According to ML-r2SCAN+rVV10, monolayer BiOCl on TiTe2 has an unrelaxed separation energy per unit area of 0.2 J/m².

According to ML-r2SCAN+rVV10, ML ZrNCl contacted by ZrSiTe has an unrelaxed separation energy per unit area of 0.2 J/m².

According to ML-r2SCAN+rVV10, ML MoTe2 contacted by Au (111) has an unrelaxed separation energy per unit area of 0.8 J/m².

At the ML-r2SCAN+rVV10 level, monolayer GeS on VSe2 shows an unrelaxed separation energy per unit area of 0.3 J/m².

At the ML-r2SCAN+rVV10 level, ML MoSSe (Se side down) contacted by Tl (0001) shows an unrelaxed separation energy per unit area of 0.5 J/m².

According to ML-r2SCAN+rVV10, ML WSSe (S side down) contacted by IrTe2 has an unrelaxed separation energy per unit area of 0.3 J/m².

At the ML-r2SCAN+rVV10 level, ML BiOBr contacted by Pd (100) shows an unrelaxed separation energy per unit area of 0.8 J/m².

At the ML-r2SCAN+rVV10 level, monolayer HfSe2 on PtTe shows an unrelaxed separation energy per unit area of 0.3 J/m².

According to ML-r2SCAN+rVV10, ML SnS contacted by HfN (100) has an unrelaxed separation energy per unit area of 1.9 J/m².

According to ML-r2SCAN+rVV10, ML SnS contacted by Mo (111) has an unrelaxed separation energy per unit area of 3.9 J/m².

At the ML-r2SCAN+rVV10 level, monolayer MoSe2 on Y(0001) shows an unrelaxed separation energy per unit area of 2.0 J/m².

According to ML-r2SCAN+rVV10, ML WSe2 contacted by CoSi2 (110) has an unrelaxed separation energy per unit area of 0.5 J/m².

At the ML-r2SCAN+rVV10 level, ML GaTe contacted by Re (10-10) shows an unrelaxed separation energy per unit area of 2.0 J/m².

According to ML-r2SCAN+rVV10, ML PbI2 contacted by TaSe2 has an unrelaxed separation energy per unit area of 0.2 J/m².

According to ML-r2SCAN+rVV10, ML PtTe2 contacted by Cd (10-10) has an unrelaxed separation energy per unit area of 0.5 J/m².

At the ML-r2SCAN+rVV10 level, ML α-In2Se3 (tetrahedral In down) contacted by CoSi2 (110) shows an unrelaxed separation energy per unit area of 0.8 J/m².

At the ML-r2SCAN+rVV10 level, ML phosphorene contacted by Ru (10-11) shows an unrelaxed separation energy per unit area of 4.9 J/m².

At the ML-r2SCAN+rVV10 level, ML PtTe2 contacted by TaSe2 shows an unrelaxed separation energy per unit area of 0.3 J/m².

At the ML-r2SCAN+rVV10 level, ML SnSe2 contacted by Ti2CCl2 shows an unrelaxed separation energy per unit area of 0.2 J/m².

At the ML-r2SCAN+rVV10 level, ML WS2 contacted by VN (100) shows an unrelaxed separation energy per unit area of 0.6 J/m².

At the ML-r2SCAN+rVV10 level, ML SnO contacted by NbN (100) shows an unrelaxed separation energy per unit area of 1.2 J/m².

At the ML-r2SCAN+rVV10 level, ML Bi2Te3 contacted by Ru (11-20) shows an unrelaxed separation energy per unit area of 4.1 J/m².

According to ML-r2SCAN+rVV10, ML MoSi2N4 contacted by Pb (110) has an unrelaxed separation energy per unit area of 0.3 J/m².

According to ML-r2SCAN+rVV10, ML InSe contacted by TiC (100) has an unrelaxed separation energy per unit area of 0.4 J/m².